compound; symmetry; theory; work function φ [eV]
(110) ZrFeNi surface; Imma; ML-DFT-r2SCAN; 3.8
(111) AgGa₂ surface; P4/mmm; ML-DFT-r2SCAN; 4.2
(112̄0) YTaRe₃Os surface; P6₃mc; ML-DFT-r2SCAN; 4.1
(114) Cu₃Al surface; I4/mmm; ML-DFT-r2SCAN; 4.8